Q: What does ML-r2SCAN+rVV10 give for YBi5O9 in I-4?
A: The hole mass is 5 m₀.